Estimates from a network trained on simulations for materials that may not exist (not calculations):

a BaHf0.5Ti0.5O3/strontium stannate heterostructure on a (001) BaTiO3 substrate was studied in an ML model of a dielectric-dependent hybrid with spin–orbit coupling (remark: this method failed a lab check), where its barrier height for electrons going from BaHf0.5Ti0.5O3 to SrSnO3 equals -0.4 eV.
Fluorine at an interstitial site in cadmium oxide (CdO) (space group No. 186) was studied in an ML model of the study of a defect (r2SCAN, against HSE06's band edges, with one trapped carrier's self-interaction removed) (remark: further charges may be stable), where its defect formation energy for a midgap Fermi level, minimized over the allowed atomic chemical potentials equals 1.8 eV.
The (11-21) surface of Ca2La2GaGe (space group P63/mmc) was studied in ML-PBEsol, where its work function φ equals 2.9 eV.
Cu3Mn4O12 (space group No. 71) was studied in ML-r2SCAN+U, where its plasma energy equals 1.1 eV.
Within ML-HSE06 with spin–orbit coupling, an In0.75Al0.25As0.75P0.25/In0.125Al0.1875Ga0.6875As heterostructure on a (001) GaAs substrate (remark: this method failed a lab check) is found to have a barrier height for electrons going from In0.75Al0.25As0.75P0.25 to In0.125Al0.1875Ga0.6875As of 0.2 eV.
Mg3GeB (space group No. 38) was studied in ML-PBEsol, where its compression modulus equals 62 GPa.
Rb3NaY6Po2S9 (space group No. 12) was studied in ML-r2SCAN+rVV10, where its formation energy equals -2.1 eV atom⁻¹.
Cu2In2TeS3 (space group No. 5) was studied in ML-r2SCAN, where its r2SCAN high-frequency relative permittivity equals 10.
SrCo2O4 (space group No. 227) was studied in ML-HSE06, where its ion-clamped dielectric constant equals 5.0.
Within ML-r2SCAN+rVV10 with HSE06 band edges, Pmc21 InGaN2(100) [wurtzite (11-20)] on P63mc ZnO(10-10) is found to have a barrier height for holes going from InGaN2 to ZnO of 1.1 eV.
LiCa2Pd6 (space group Fm-3m) was studied in ML-LDA, where its formation energy equals -0.5 eV atom⁻¹.
Mg3ScN3 (space group I4132) was studied in ML-HSE06, where its formation energy equals -1.0 eV atom⁻¹.
K3Au5In (space group Imma) was studied in ML-r2SCAN, where its plasma energy equals 2.8 eV.
Within ML-r2SCAN with HSE06 band edges, molybdenum substituting for niobium in Nb3N5 (space group No. 63) (remark: further charges may be stable) is found to have a transition level ε(+/0) measured from the VBM of 1.8 eV.
Within ML-r2SCAN+rVV10, 1L WSSe (Se side down) contacted by palladium ditelluride is found to have an unrelaxed work of adhesion of 0.3 J m-2.
Scandium substituting for calcium in CaNpF6 (space group No. 225) was studied in ML-HSE06 (remark: further charges may be stable), where its transition level ε(+/0) measured from the VBM equals 4.0 eV.
a La0.5Y0.5Al0.25Sc0.75O3/CaHf0.75Sn0.25O3 heterostructure on a (001) KTa0.75Nb0.25O3 substrate was studied in an ML model of a dielectric-dependent hybrid with spin–orbit coupling (remark: this method failed a lab check), where its barrier height for electrons going from La0.5Y0.5Al0.25Sc0.75O3 to CaHf0.75Sn0.25O3 equals -0.2 eV.
Pr2Cu2Ge3 (space group No. 63) was studied in ML-r2SCAN, where its electron-phonon resistivity at 300 K equals 51 micro-ohm cm.
Within ML-r2SCAN+rVV10, Er2TeS2 (space group No. 71) is found to have a shear modulus of 28 GPa.
Within ML-r2SCAN, a neutral vacancy on the selenium sublattice in InPaSe4 (space group No. 13) (Se-rich) is found to have a defect formation energy of 1.7 eV.
Within ML-r2SCAN+rVV10, cesium hexachloroplatinate (111) with a barium stannate (100) overlayer (remark: this method failed a lab check) is found to have a work of separation per unit area of 0.4 J m-2.
Within ML-HSE06, BiIn2CrO6 (space group No. 146) is found to have an ion-clamped dielectric constant of 5.1.
a BiGaO3 (010)/cubic strontium zirconate (110) heterostructure was studied in ML-r2SCAN+rVV10 with HSE06 band edges, where its barrier height for holes going from BiGaO3 to SrZrO3 equals 0.6 eV.
Within ML-HSE06, melt-quenched amorphous SiSbTeS (atomic ratio Si:Sb:Te:S = 14:11:6:69) (remark: a learned potential made the glass) is found to have an estimated E_g (without band tails) of 2.4 eV.